# Neural-network predictions for possibly hypothetical materials (not calculations)

ML-r²SCAN predicts that Pd2Ni2Ga2Al6Y5 (P4/mmm, no. 123) has a free-carrier plasma frequency of 3.29 eV.
ML-r2SCAN with HSE06 band edges predicts that hydrogen at an interstitial site in WAs2O7 (P63, no. 173) (growth conditions giving the lowest defect formation energy) (remark: further charges may be stable) has an E_form (E_F at midgap) of 0.00 eV.
ML-r²SCAN predicts that GaY2P (Cmcm, no. 63) has a predicted band-gap energy of 0.00 eV.
ML-r²SCAN gives IrZn (C2/m) a rigidity modulus of 92 GPa.
ML-r2SCAN+rVV10 predicts that Fr2SiP2 (Ibam, no. 72) (300 K) has a k_L (no isotope scattering) of 1.59 W/m·K.
ML-r²SCAN gives Ni2YSrP2 (P63/mmc, no. 194) a formation energy per atom of -1.18 eV atom⁻¹.
ML-r²SCAN predicts that Au3In on top of AlP(001) has an areal energy density of the interface of 0.51 J m⁻².
ML-r2SCAN+rVV10 gives a film of Au(111) on Ti2N(110) (anti-rutile type) (remark: this method failed a lab check) an interface separation energy of 3.36 J m⁻².
ML-r²SCAN predicts that one iron and one tungsten atom with their lattice sites swapped in M6C-type Fe3W3C (charge: 0) has a formation energy of a close antisite pair of 0.66 eV.
ML-r²SCAN predicts that PdLi2O2 (Immm, no. 71) has a high-frequency relative permittivity of 4.81.
ML-r2SCAN+rVV10 with HSE06 band edges gives the CaAg(010) [Cmcm]/GaN(10-10) [P63mc] interface (remark: this method failed a lab check) an electron injection barrier of 1.13 eV.
ML-r²SCAN predicts that amorphous Si56Al23Ta21 oxide (remark: a learned potential made the glass) has a formation energy E_f of -2.94 eV atom⁻¹.
ML-r2SCAN+rVV10 with HSE06 band edges gives a film of Cu3Au(111) on KBr(001) (rock salt type) an electron injection barrier of 2.59 eV.
ML-r²SCAN gives Tb2Sc2SiGe2H4C (Amm2, no. 38) an incompressibility of 94 GPa.
ML-r²SCAN predicts that Zn2Li6Si3 (P-43m, no. 215) has an average linear thermal expansivity at T = 300 K of 25.7 ppm/K.
ML-r²SCAN predicts that NaCaTiSbO6 (F-43m) has an electron band mass of 0.91 m_e.